GdTaS4 [I41/amd, tetragonal] by ML-r²SCAN+rVV10 shifted to the HSE06 gap => long-wavelength Δn 0.156
Sc3AlTe6 [Cmc21, orthorhombic] by ML-r²SCAN shifted to the HSE06 gap => long-wavelength Δn 0.100
C16H18Cl2O [P-1, triclinic] by ML-r²SCAN+rVV10 shifted to the HSE06 gap => long-wavelength Δn 0.236
CdTa2O6 (cadmium metatantalate) [P-31m, trigonal] by ML-r²SCAN shifted to the HSE06 gap => long-wavelength Δn 0.154
FeCr(SbO4)2 [P21/m, monoclinic] by ML-r²SCAN+U shifted to the HSE06 gap => long-wavelength Δn 0.121
Y2H2IBr3 [P3m1, trigonal] by ML-r²SCAN shifted to the HSE06 gap with spin–orbit coupling => long-wavelength Δn 0.067
Cs2Zn2CuAgS4 [P21] by ML-r²SCAN+rVV10 shifted to the HSE06 gap => long-wavelength Δn 0.076
GdMnTeO6 [C2/c, monoclinic] by ML-r²SCAN+U shifted to the HSE06 gap => long-wavelength Δn 0.129